Machine-learning estimates, not calculations

cubic LaSe(100) grown on cubic CdS(110) / ML-r2SCAN+rVV10 (remark: this method failed a lab check: work of separation) / work of separation 1 J/m²
hexagonal Co(10-11) grown on zircon-type HfSiO4(100) / ML-r2SCAN+rVV10 (remark: this method failed a lab check: work of separation) / work of separation 1 J/m²